Predictions of a model fitted to DFT for materials that may not exist:

crystal; functional; remark; result
melt-quenched amorphous Mg28.1Zn10.1Si7.8O53.9; ML-HSE; a learned potential made the glass; predicted gap with tail states 4.4 eV
melt-quenched amorphous Al–Ti–O–N (29.3 at.% Al, 10.8 at.% Ti, 48.5 at.% O and 11.4 at.% N); ML-HSE; a learned potential made the glass; predicted gap with tail states 3.5 eV
amorphous Si64Ta19Al17 oxynitride with 15% N; ML-HSE; a learned potential made the glass; predicted gap with tail states 3.9 eV
melt-quenched amorphous Si–Al–La–O–N (21.5 at.% Si, 15 at.% Al, 1.9 at.% La, 48 at.% O and 13.6 at.% N); ML-HSE; a learned potential made the glass; predicted gap with tail states 4.6 eV
amorphous La51As43Ti6 oxide; ML-r²SCAN; a learned potential made the glass; predicted gap with tail states 3.8 eV
melt-quenched amorphous Al22.6Si12.2Ti2.2O62.9; ML-r²SCAN; a learned potential made the glass; predicted gap with tail states 3.2 eV
amorphous Si68Al20Y12 oxynitride with 8% N; ML-HSE; a learned potential made the glass; predicted gap with tail states 5.1 eV
melt-quenched amorphous Al15.2Y13.3Si9.5O61.9; ML-HSE; a learned potential made the glass; predicted gap with tail states 5.5 eV
amorphous As34Sb16S43Ga7; ML-r²SCAN+D3; a learned potential made the glass; predicted gap without tail states 1.6 eV
melt-quenched amorphous GeAsTeSe (atomic ratio Ge:As:Te:Se = 17:39:8:36); ML-r²SCAN+D3; a learned potential made the glass; predicted gap without tail states 1.4 eV
melt-quenched amorphous GaGeTeSe (atomic ratio Ga:Ge:Te:Se = 11:17:44:28); ML-HSE; a learned potential made the glass; predicted gap without tail states 1.5 eV
melt-quenched amorphous GeSbTe (atomic ratio Ge:Sb:Te = 25:21:54); ML-HSE; a learned potential made the glass; predicted gap without tail states 1.2 eV
melt-quenched amorphous GaGeTeSe (atomic ratio Ga:Ge:Te:Se = 6:36:29:29); ML-r²SCAN+D3; a learned potential made the glass; predicted gap without tail states 1.2 eV
melt-quenched amorphous Al–Sr–O–N (38 at.% Al, 4.2 at.% Sr, 50.8 at.% O and 6.9 at.% N); ML-HSE; a learned potential made the glass; predicted gap with tail states 4.3 eV
non-crystalline Y₂O₃-SiO₂-SrO-TiO₂ (27.4 mol% Y₂O₃, 19.1 mol% SrO and 6.4 mol% TiO₂, balance SiO₂); ML-HSE; a learned potential made the glass; predicted gap with tail states 5.0 eV
amorphous Ti61Si24Al15 oxide; ML-HSE; a learned potential made the glass; predicted gap with tail states 4.1 eV